# Output of a DFT surrogate (not simulated directly)

Calculations on the Y-Rb-Ag compound YRbAg (C2/m) with ML-r2SCAN meta-GGA yield a −ε′/ε″ (633 nm) of 0.37.